Approximate values: calculated results with some random noise added.

The approximate PBE0 functional places the (2+/0) transition level below the conduction band for F on O's site next to Hf on Ga's site in beta-Ga2O3 (C2/m) (remark: F_O–Hf_Ga(0) has rearranged away from the named sites; at or just beyond a band edge in HSE06) at about 0.1 eV.
For C incorporated on the O sublattice adjacent to Be incorporated on the Ga sublattice in monoclinic gallium sesquioxide (remark: Be_Ga–C_O(+5) has rearranged away from the named sites; Be_Ga–C_O(+5) may not be converged), the approximate HSE06 (5+/3+) transition level below the conduction band is 1.88 eV.
This section concerns a vacant O site in monoclinic zirconium(IV) oxide (P2<sub>1</sub>/c, monoclinic), whose (1+/0) donor level below the conduction band in approximate HSE06 is about 1.32 eV.
Question: For a F interstitial adjacent to a C self-interstitial in 4H-carborundum, what is the (2-/3-) triple acceptor level below the conduction band in approximate HSE06? Answer: about -0.30 eV.
For a system consisting of Zr incorporated on the Hf sublattice adjacent to F incorporated on the O sublattice in orthorhombic hafnium(IV) oxide (Pca2<sub>1</sub>, orthorhombic) (remark: some electrons of F_O–Zr_Hf(-3) may be the host's own), the approximate HSE06 (0/3-) transition level below the conduction band is 0.91 eV.
Checked the approximate PBE0 (1-/2-) double acceptor level below the conduction band for Sc on Hf's site next to interstitial Li in monoclinic HfO2 (P21/c) (remark: some electrons of Sc_Hf–Li_i(-1) may be the host's own; at or just beyond a band edge in HSE06) and got about 0.61 eV.
Approximate HSE06 (5+/4+) transition level below the conduction band for N incorporated on the O sublattice in monoclinic indium gallium zinc oxide (P2/m, monoclinic, ordered alloy phase) (remark: N_O(+5) may not be converged; N_O(+4) may not be converged): about 2.56 eV.
[approximate HSE06] The (1-/2-) double acceptor level below the conduction band for a F interstitial adjacent to Lu incorporated on the Hf sublattice in monoclinic hafnium(IV) oxide (P2<sub>1</sub>/c, monoclinic) (remark: the host may rearrange around Lu_Hf–F_i(-1); Lu_Hf–F_i can rearrange into a lower defect) is 4.0 eV.
Applied to S incorporated on the O sublattice adjacent to Lu incorporated on the Hf sublattice in monoclinic hafnium(IV) oxide (P2<sub>1</sub>/c, monoclinic) (remark: a level of Lu_Hf–S_O may be missing), approximate HSE06 gives the (3+/1+) transition level below the conduction band as 3.65 eV.
The value we adopt for the approximate HSE06 (0/1-) acceptor level below the conduction band of Al on Hf's site next to Sr on Hf's site in HfZrO4 (Pc, an ordered alloy) (remark: the host may rearrange around Al_Hf–Sr_Hf(0); the host may rearrange around Al_Hf–Sr_Hf(-1)) is about 4.90 eV.
When a vacant O site adjacent to Sc incorporated on the Hf sublattice in monoclinic hafnium zirconate (Pc, monoclinic, ordered alloy phase) is treated with approximate HSE06, the (1-/2-) double acceptor level below the conduction band is 0.37 eV.
Based on approximate HSE06, the (1+/0) donor level below the conduction band for a H interstitial adjacent to Zn incorporated on the Al sublattice in aluminium nitride is estimated at about 4.9 eV.
Based on approximate HSE06, the (1+/0) donor level below the conduction band for Sn incorporated on the Ga sublattice adjacent to Be incorporated on the Ga sublattice in beta-gallium sesquioxide is estimated at about 3.6 eV.
The approximate HSE06 functional places the (1+/1-) transition level below the conduction band for P on C's site next to Sn on C's site in C (Fd-3m) (remark: P_C–Sn_C(-1) may not be converged) at 0.92 eV.
In the case of Na incorporated on the Mg sublattice adjacent to B incorporated on the Mg sublattice in magnesium monoxide, the (1+/0) donor level below the conduction band from approximate HSE06 is about 6.4 eV.
The approximate HSE06 functional places the (1+/0) donor level below the conduction band for a vacant Si site adjacent to Sb incorporated on the Si sublattice in zinc-blende GeSi (ordered alloy phase) (remark: Sb_Si–v_Si(+1) can rearrange into a lower defect; Sb_Si–v_Si(0) can rearrange into a lower defect; Sb_Si–v_Si can rearrange into a lower defect) at about 0.99 eV.
If you need the (1+/0) donor level below the conduction band for Mo on W's site next to N on Se's site in 2H-WSe2 (P63/mmc) (remark: at or just beyond a band edge in HSE06), approximate HSE06 gives about 1.7 eV.
The approximate HSE06 functional places the (1-/2-) double acceptor level below the conduction band for Nb incorporated on the Hf sublattice adjacent to In incorporated on the Hf sublattice in baddeleyite-type hafnium(IV) oxide at 1.16 eV.
